ML-r2SCAN+rVV10 predicts that the (100) surface of Y6GaSi2 (space group Immm) has a work function of 3.14 eV.